Neural-network predictions (not first-principles results):

[ML-r2SCAN with hybrid band edges] a-Hf0.6Ta0.4O2.2 in contact with GaN (remark: a learned potential made the glass; this method failed a lab check): electron injection barrier = 1.59 eV
[ML-r2SCAN with hybrid band edges] amorphous Ti0.6Al0.4O1.8 on GaN (remark: a learned potential made the glass; this method failed a lab check): electron injection barrier = 1.09 eV
[ML-r2SCAN with hybrid band edges] amorphous Dy2Zr2O7 on GaN (remark: a learned potential made the glass; this method failed a lab check; 4f levels left out): electron injection barrier = 1.46 eV
[ML-r2SCAN with hybrid band edges] a-Zr0.7Nb0.3O2.15 in contact with SiGe3 (remark: a learned potential made the glass; this method failed a lab check): electron injection barrier = 1.24 eV
[ML-r2SCAN with hybrid band edges] amorphous Hf0.8Tm0.2O1.9 on GaN (remark: a learned potential made the glass; this method failed a lab check; 4f levels left out): electron injection barrier = 1.84 eV
[ML-r2SCAN with hybrid band edges] a-Ti2Y2O7 in contact with GaN (remark: a learned potential made the glass; this method failed a lab check): electron injection barrier = 1.06 eV
[ML-r2SCAN with hybrid band edges] a-Si0.6Dy0.4O1.54N0.17 in contact with monolayer WSe2 (remark: a learned potential made the glass; this method failed a lab check; 4f levels left out): electron injection barrier = 2.06 eV
[ML-r2SCAN with hybrid band edges] a-Al0.8Ca0.2O1.02N0.25 in contact with 4H-SiC (remark: a learned potential made the glass; this method failed a lab check): electron injection barrier = 0.60 eV
[ML-r2SCAN with hybrid band edges] a-Pr0.6Si0.4O1.7 in contact with GaN (remark: a learned potential made the glass; this method failed a lab check; 4f levels left out): electron injection barrier = 2.43 eV
[ML-r2SCAN with hybrid band edges] a-Be0.8Al0.2O1.1 in contact with monolayer WS2 (remark: a learned potential made the glass; this method failed a lab check): electron injection barrier = 3.10 eV
[ML-r2SCAN with hybrid band edges] a-Al0.5Ta0.5Se1.22N0.52 in contact with GaN (remark: a learned potential made the glass; this method failed a lab check): electron injection barrier = 0.94 eV
[ML-r2SCAN with hybrid band edges] a-Y0.8Si0.2O1.16N0.29 in contact with GaN (remark: a learned potential made the glass; this method failed a lab check): electron injection barrier = 1.59 eV
[ML-r2SCAN with hybrid band edges] amorphous Ti0.9Sr0.1O1.9 on 4H-SiC (remark: a learned potential made the glass; this method failed a lab check): electron injection barrier = -0.39 eV
[ML-r2SCAN with hybrid band edges] a-AlO0.91N0.39 in contact with InP (remark: a learned potential made the glass; this method failed a lab check): electron injection barrier = 2.41 eV
[ML-r2SCAN with hybrid band edges] amorphous Zr0.7Hf0.3O1.71N0.19 on 4H-SiC (remark: a learned potential made the glass; this method failed a lab check): electron injection barrier = 0.18 eV
[ML-r2SCAN with hybrid band edges] amorphous Si0.9B0.1O1.95 on Si (remark: a learned potential made the glass; this method failed a lab check): electron injection barrier = 3.24 eV